Estimated by a model fitted to DFT

| Compound | Method | Remark | Result |
|---|---|---|---|
| Ag2SiO3(001)/AgYTe2(100) interface | ML-estimated r2SCAN+rVV10 | - | ideal work of separation (W_sep) 1.95 J/m² |
| Pm-3m Ni3Si(110) on Fm-3m Rb2Te(110) | ML-estimated r2SCAN+rVV10 | this method failed a lab check: work of separation | ideal work of separation (W_sep) 1.17 J/m² |
| ScSe(100)/Pb(110) interface | ML-estimated r2SCAN+rVV10 | - | ideal work of separation (W_sep) 0.59 J/m² |
| Fm-3m Rh(100) on I4/mmm La2BiO2(101) | ML-estimated r2SCAN+rVV10 | - | ideal work of separation (W_sep) 2.46 J/m² |
| YPt3(100)/Ca2Nb2O7(110) interface | ML-estimated r2SCAN+rVV10 | this method failed a lab check: work of separation | ideal work of separation (W_sep) 1.07 J/m² |
| CuAl2(110)/β-MoTe2(001) interface | ML-estimated r2SCAN+rVV10 | - | ideal work of separation (W_sep) 0.7 J/m² |
| Pb(001) on TiSi(110) (FeB structure) | ML-estimated r2SCAN+rVV10 | this method has passed no lab check, and failed one on pairs that react | separation work 1.18 J/m² |
| Co(0001) on NbB(010) (CrB structure) | ML-estimated r2SCAN+rVV10 | this method has passed no lab check, and failed one on pairs that react | separation work 4.4 J/m² |
| TiRu(110)/MgCu2(111) interface | ML-estimated r2SCAN+rVV10 | - | ideal work of separation (W_sep) 3.7 J/m² |
| Pd(111) in contact with Zr-terminated Zr2SnC(0001) | ML-estimated r2SCAN+rVV10 | this method has passed no lab check, and failed one on pairs that react | separation work 5.25 J/m² |
| Im-3m Na(100) on P4mm BaTiO3(110) | ML-estimated r2SCAN+rVV10 | this method failed a lab check: work of separation | ideal work of separation (W_sep) 0.76 J/m² |
| ZrGe2(001)/ZrSi2(001) interface | ML-estimated r2SCAN+rVV10 | - | ideal work of separation (W_sep) 3.23 J/m² |
| Pm-3m LaZn(100) on P63/mmc BaAgP(0001) | ML-estimated r2SCAN+rVV10 | this method failed a lab check: work of separation | ideal work of separation (W_sep) 0.82 J/m² |
| A15 W(100)/Nb4O5(100) interface | ML-estimated r2SCAN+rVV10 | - | ideal work of separation (W_sep) 4.75 J/m² |
| Ta2Ni(101)/tetragonal MoO2(100) interface | ML-estimated r2SCAN+rVV10 | - | ideal work of separation (W_sep) 3.25 J/m² |
| PrPt2(110)/NaLuS2(10-14) interface | ML-estimated r2SCAN+rVV10 | this method failed a lab check: work of separation | ideal work of separation (W_sep) 1.24 J/m² |
| LaSb(100)/MgGeP2(110) interface | ML-estimated r2SCAN+rVV10 | this method failed a lab check: work of separation | ideal work of separation (W_sep) 0.87 J/m² |
| AuZn(110)/orthorhombic perovskite BaTiO3(100) interface | ML-estimated r2SCAN+rVV10 | this method failed a lab check: work of separation | ideal work of separation (W_sep) 1.04 J/m² |
| Mo3B2(201)/V3B4(001) interface | ML-estimated r2SCAN+rVV10 | - | ideal work of separation (W_sep) 4.77 J/m² |
| TaC(100)/HfSe3(101) interface | ML-estimated r2SCAN+rVV10 | this method failed a lab check: work of separation | ideal work of separation (W_sep) 0.96 J/m² |
| P-3m1 PdTe2(0001) on I41/amd ThCl4(101) | ML-estimated r2SCAN+rVV10 | this method failed a lab check: work of separation | ideal work of separation (W_sep) 0.19 J/m² |
| AuSn(10-11)/LaAsTe(101) interface | ML-estimated r2SCAN+rVV10 | this method failed a lab check: work of separation | ideal work of separation (W_sep) 1.11 J/m² |
| Ni3Se2(10-11)/cubic CdSe(100) interface | ML-estimated r2SCAN+rVV10 | this method failed a lab check: work of separation | ideal work of separation (W_sep) 0.98 J/m² |
| Ba2Nb5O9(001)/PmPo(100) interface | ML-estimated r2SCAN+rVV10 | - | ideal work of separation (W_sep) 1.19 J/m² |
| TaS3(10-1)/LaPb3(110) interface | ML-estimated r2SCAN+rVV10 | - | ideal work of separation (W_sep) 0.99 J/m² |
| Sn(100)/WN(10-10) interface | ML-estimated r2SCAN+rVV10 | - | ideal work of separation (W_sep) 0.8 J/m² |
| AlP(110)/Ca3WO6(001) interface | ML-estimated r2SCAN+rVV10 | - | ideal work of separation (W_sep) 1.67 J/m² |
| Bi2Ir2O7(111)/hexagonal BN(0001) interface | ML-estimated r2SCAN+rVV10 | this method failed a lab check: work of separation | ideal work of separation (W_sep) 0.53 J/m² |
| Fm-3m Ag(100) on P6/mmm YGa2(0001) | ML-estimated r2SCAN+rVV10 | - | ideal work of separation (W_sep) 2.2 J/m² |
| Li(111)/KSmS2(10-14) interface | ML-estimated r2SCAN+rVV10 | this method failed a lab check: work of separation | ideal work of separation (W_sep) 0.86 J/m² |
| Cmmm Nb5B6(010) on 4H SiC(10-10) | ML-estimated r2SCAN+rVV10 | this method failed a lab check: work of separation | ideal work of separation (W_sep) 4.65 J/m² |
| ScGe(010)/Cu2CdSnTe4(001) interface | ML-estimated r2SCAN+rVV10 | this method failed a lab check: work of separation | ideal work of separation (W_sep) 1.33 J/m² |